Compound; Symmetry; Functional; εs
F10 Ge1 Ni2 Rb2; P63mc, no. 186; ML-r2SCAN+U and HSE06; 5.77
In1 La1 Se3; C2/m, no. 12; ML-r2SCANh; 17.9
Hf2ZrSi2GeS12; C2/m; ML-r2SCAN and r2SCAN+rVV10; 12.5
La2Zr2O7 pyrochlore; -; ML-r²SCAN; 31.3
Mo1 O4 Sn1; P213, no. 198; ML-r²SCAN; 15.1
Co2 Mn3 O9; P-1, no. 2; ML-r2SCAN+U, with HSE06's ε∞; 15.6
As1 In3 La1 P1 S6; P-62m, no. 189; ML-r2SCAN and r2SCAN+rVV10; 28.2
Zn4SiSn2GeP8; I-4; ML-r2SCANh; 11.6
Ho1 Mn2 O8 P1 Y2; Pma2, no. 28; ML-r2SCAN+U and HSE06; 14.6
Cd3Te2S; Cc; ML-r2SCAN and r2SCAN+rVV10; 10.3
Ca1 O4 S1; C2/m, no. 12; ML-r2SCAN+D4; 5.98
Al1 K3 O5 Pb1; Cm, no. 8; ML-HSE; 9.3
Cs1 O3 P1; Pbcm, no. 57; ML-r²SCAN; 5.93
Ca1 Cd1 O4 Sr2; C2, no. 5; ML-r²SCAN; 16.6
Al1 Ga1 N1 P1; C2/c, no. 15; ML-r2SCAN and r2SCAN+rVV10; 10.4
ordered Sn0.5Ge0.5BO3; P-1, no. 2; ML-r2SCAN+U and HSE06; 17.2
O7 Ru1 Y2; C2/m, no. 12; ML-r2SCAN+rVV10; 20.4
C1 N1 Rb1 S1; Pbcm, no. 57; ML-r²SCAN; 5.33
CaSrAg2P2; P-3m1; ML-r2SCAN and r2SCAN+rVV10; 24.2
Hg3CdIn2S2Cl6; P-1; ML-HSEsol; 12.2
As3 Cs4 O8 P1; C2, no. 5; ML-r²SCAN; 7.1
F6 O1 Sr2 V1; Cc, no. 9; ML-r2SCAN+U and HSE06; 9.9
Mg1 O13 Ti6; P-1, no. 2; ML-r2SCANh; 39.8
Ca1 H4 O4 P2; Pmma, no. 51; ML-r2SCAN and r2SCAN+rVV10; 4.77